Estimated by a model fitted to DFT

film of ScS(100) on CdTe(110) | ML-predicted r2SCAN+rVV10 (remark: this method failed a lab check: work of separation) | work of separation: 0.41 J/m²
film of Sr₂TiO₄(001) on Cu₂ZnGeS₄(001) | ML-predicted r2SCAN+rVV10 | work of separation: 0.94 J/m²
P4/nmm ZrS(001) on P63mc CdSe(11-20) | ML-predicted r2SCAN+rVV10 (remark: this method failed a lab check: work of separation) | work of separation: 0.58 J/m²
Pnma ZrGe(001) on Pm-3m YZn(100) | ML-predicted r2SCAN+rVV10 | work of separation: 2.51 J/m²
Pm-3m PdCu3(110) on R-3m GeSb2Te4(0001) | ML-predicted r2SCAN+rVV10 (remark: this method failed a lab check: work of separation) | work of separation: 1.59 J/m²
film of V₃B₄(110) on NbIr(110) | ML-predicted r2SCAN+rVV10 | work of separation: 4.99 J/m²